{"formula": "Ca₈Ta₄Sc₃AuO₂₄", "sg": "#221", "xc": "ML-r2SCAN", "bulk elastic modulus [GPa]": 164}